1. lithium tungsten telluride (Li₂W₃Te₄) (P-1), neutral vacancy on the Te sublattice, Te-rich conditions: ML-r²SCAN E_f 2.8 eV
2. manganese hafnium vanadium oxide (Mn₂HfV₂O₆) (Pnma), neutral vacancy on the Mn sublattice, Mn-rich conditions: ML-r2SCAN+U E_f 1.2 eV
3. SrCdTl (C2/m), neutral Tl vacancy, Tl-rich: ML-GGA-PBEsol E_f 1.1 eV
4. BaLa₃ intermetallic (P4/mmm), neutral vacancy on the Ba sublattice, Ba-rich conditions: ML-r²SCAN E_f 1.2 eV
5. mercury cadmium oxide (HgCd₂O₃) (R-3m), neutral vacancy on the Cd sublattice, Cd-rich conditions: ML-r²SCAN E_f 4.9 eV
6. PtMg₂Pd₉ intermetallic (P4/mmm), neutral vacancy on the Mg sublattice, Mg-rich conditions: ML-r²SCAN E_f 3.3 eV
7. MgAu3 (P63/mmc), neutral Mg vacancy, Mg-rich: ML-r²SCAN E_f 2.1 eV
8. Sc3Mn9Al12Fe4O42 (P2/c), neutral Mn vacancy, Mn-rich: ML-r2SCAN+U E_f 3.9 eV